Surrogate-model predictions

estimated r2SCAN+rVV10 run on tetragonal SrGa4(101) grown on hexagonal WSe2(0001) (remark: this method failed a lab check: work of separation) finished: work of interfacial separation = 0.72 J/m2